Surrogate-model predictions for real and hypothetical materials:

ML-r2SCAN predicts that orthorhombic BaTiSi₂O₇ (No. 63) has an optical dielectric constant calculated with r2SCAN of 3.10.
ML-r2SCAN predicts that monoclinic Na₂YScS₄ (No. 10) (remark: without LO-TO splitting) has a highest Γ-point phonon frequency of 319 cm^-1.